## La2PdSi3 (space group Imm2), Si and Pd on each other's sites, charge: 0
ML-r2SCAN results
close anti-site pair energy: 0.6 eV

## Ge1 Te3 Ti1 (space group P3̄1m, #162), interchange of one Ge atom and one Ti atom, charge: 0
ML-r2SCAN+rVV10 results
close anti-site pair energy: 1.3 eV

## Pb2CdSeO6 (space group C2/c), Cd and Pb on each other's sites, charge: 0
ML-r2SCAN results
close anti-site pair energy: 0.8 eV

## La21 Li3 O16 S21 Se3 (space group I4/mmm, #139), interchange of one O atom and one S atom, charge: 0
ML-r2SCAN+rVV10 results
close anti-site pair energy: 2.1 eV

## Mo4 Nb1 Zr5 (space group P4/mmm, #123), interchange of one Nb atom and one Zr atom, charge: 0
ML-r2SCAN results
close anti-site pair energy: -0.1 eV

## CaAlC2 (space group P-1), C and Al on each other's sites, charge: 0
ML-r2SCAN results
close anti-site pair energy: 4.1 eV

## Sc1 Si1 (space group Pm3̄m, #221), interchange of one Sc atom and one Si atom, charge: 0
ML-r2SCAN results
close anti-site pair energy: 2.4 eV

## Mg2 N3 Nb1 (space group C2/c, #15), interchange of one Mg atom and one Nb atom, charge: 0
ML-r2SCAN results
close anti-site pair energy: 1.4 eV

## Mn1 Si4 Zn1 (space group P4/mmm, #123), interchange of one Zn atom and one Mn atom, charge: 0
ML-r2SCAN results
close anti-site pair energy: 1.7 eV

## NbVInC (space group P-3m1), Nb and C on each other's sites, charge: 0
ML-r2SCAN results
close anti-site pair energy: 6.1 eV

## C2 S2 Si3 (space group P4₂/nmc, #137), interchange of one Si atom and one C atom, charge: 0
ML-r2SCAN+rVV10 results
close anti-site pair energy: 4.1 eV

## Ru1 Sn1 Te1 (space group P2₁/c, #14), interchange of one Sn atom and one Te atom, charge: 0
ML-r2SCAN results
close anti-site pair energy: 1.0 eV

## Pd8C (space group Fm-3m), C and Pd on each other's sites, charge: 0
ML-r2SCAN results
close anti-site pair energy: 4.3 eV

## Al1 Ni1 (space group P4/mmm, #123), interchange of one Al atom and one Ni atom, charge: 0
ML-r2SCAN results
close anti-site pair energy: 2.2 eV

## HfGe2 (space group Amm2), Ge and Hf on each other's sites, charge: 0
ML-r2SCAN results
close anti-site pair energy: 3.3 eV

## La5 P3 Se3 (space group Cccm, #66), interchange of one P atom and one Se atom, charge: 0
ML-r2SCAN results
close anti-site pair energy: 0.4 eV

## ZrIrB (space group P-62c), Ir and B on each other's sites, charge: 0
ML-r2SCAN results
close anti-site pair energy: 2.4 eV

## Ge1 Se1 (space group Pnma, #62), interchange of one Ge atom and one Se atom, charge: 0
ML-r2SCAN+rVV10 results
close anti-site pair energy: 2.5 eV

## PmP2O6Br (space group P21/c), Pm and P on each other's sites, charge: 0
ML-r2SCAN results
close anti-site pair energy: 5.6 eV

## Ca4Y2O9 (space group P-3c1), Y and Ca on each other's sites, charge: 0
ML-r2SCAN results
close anti-site pair energy: 0.2 eV

## Cu2 P2 Zr1 (space group P3̄m1, #164), interchange of one Cu atom and one Zr atom, charge: 0
ML-r2SCAN results
close anti-site pair energy: 3.3 eV

## Ca8Al3 (space group P-1), Al and Ca on each other's sites, charge: 0
ML-r2SCAN results
close anti-site pair energy: 1.5 eV

## OsIr3O8 (space group Immm), Ir and Os on each other's sites, charge: 0
ML-r2SCAN results
close anti-site pair energy: -0.1 eV

## Co13 Ge3 (space group Pm3̄m, #221), interchange of one Co atom and one Ge atom, charge: 0
ML-r2SCAN results
close anti-site pair energy: 0.0 eV

## B1 Ni1 O3 (space group P1̄, #2), interchange of one B atom and one Ni atom, charge: 0
ML-r2SCAN+U results
close anti-site pair energy: 2.7 eV

## antiperovskite Ti₃AlN, interchange of one Al atom and one Ti atom, charge: 0
ML-r2SCAN results
close anti-site pair energy: 1.6 eV

## Ta3Nb3Sn2 (space group Pmm2), Ta and Sn on each other's sites, charge: 0
ML-r2SCAN results
close anti-site pair energy: 0.1 eV

## Cu2TcO3 (space group C2/m), Cu and Tc on each other's sites, charge: 0
ML-r2SCAN+U results
close anti-site pair energy: 2.2 eV

## Au2 Sn1 V1 (space group C2/m, #12), interchange of one Sn atom and one V atom, charge: 0
ML-r2SCAN+U results
close anti-site pair energy: 0.9 eV

## Bi2O2Te (space group I4/mmm), O and Te on each other's sites, charge: 0
ML-r2SCAN results
close anti-site pair energy: 3.4 eV

## Ca2 O8 Ra3 Sr3 (space group R3, #146), interchange of one Sr atom and one Ca atom, charge: 0
ML-r2SCAN results
close anti-site pair energy: -0.3 eV

## Al2 Ba1 O4 (space group Fd3̄m, #227), interchange of one Al atom and one Ba atom, charge: 0
ML-r2SCAN results
close anti-site pair energy: 3.3 eV